Machine-learning estimates, not calculations

| Crystal | Space group | Case | Theory | Result |
|---|---|---|---|---|
| SrTiO3 | I4/mcm | rhenium migration by the interstitial mechanism, tetragonal, charge +2 | surrogate r2SCAN | rate-limiting migration barrier 2.05 eV |
| bixbyite Y2O3 | - | S interstitial [-2] | ML-predicted r2SCAN | migration enthalpy 1.61 eV |
| ZnO | P63mc | In_i carrying total charge +3, wurtzite | ML-predicted r2SCAN | migration barrier 1.1 eV |
| TaC | - | O on the Ta site paired with a Ta vacancy, rock-salt | ML-predicted r2SCAN | kinetic barrier to long-range diffusion 5.37 eV |
| YOF | R-3m | -1 state of interstitially diffusing Sb, rhombohedral | ML-r2SCAN | long-range migration barrier 1.14 eV |
| TiC | - | Zr(C) diffusing via V(C), rock-salt | ML-r2SCAN | long-range migration barrier 4.87 eV |
| α-quartz SiO2 | - | interstitial S with charge +2 | ML-predicted r2SCAN | rate-limiting migration barrier 0.94 eV |
| MgO | Fm-3m | Cu in interstitial configuration with charge 0, rock-salt | estimated r2SCAN | hopping barrier for long-range diffusion 0.29 eV |
| zinc-blende CdTe | - | O substituting Te and migrating via a Te vacancy [+2] | ML-predicted HSE06 | migration barrier 1.26 eV |
| zinc-blende ZnS | - | Zr on the Zn site paired with a Zn vacancy in the -2 charge state | ML-predicted r2SCAN | migration enthalpy 1.62 eV |
| Ge | Fd-3m | interstitial Ta atom in the +2 charge state, diamond-cubic | surrogate r2SCAN | rate-limiting migration barrier 1.66 eV |
| Al2O3 | R-3c | interstitial N diffusion, corundum, charge -1 | ML-estimated HSE06 | migration enthalpy 1.92 eV |
| YF3 | Pnma | mobile interstitial Pd with charge 0, orthorhombic | surrogate r2SCAN | migration energy 0.78 eV |
| WSe2 | - | diffusing H interstitials in charge state -1, bulk 2H | ML-HSE06 | kinetic barrier to long-range diffusion 1.23 eV |
| ZnTe | F-43m | Zn-site Sr with an adjacent Zn vacancy in the -2 charge state, zinc-blende | ML-estimated r2SCAN | long-range migration barrier 1.68 eV |
| C | - | Ti(C) diffusing via V(C) carrying total charge +2, diamond-cubic | surrogate r2SCAN | migration barrier 8.27 eV |